Predictions of a model fitted to DFT for real and hypothetical materials (not calculations).

[ML-r²SCAN] tetragonal HfV2Co [P4/nmm, #129]: estimated bandgap = 0.0 eV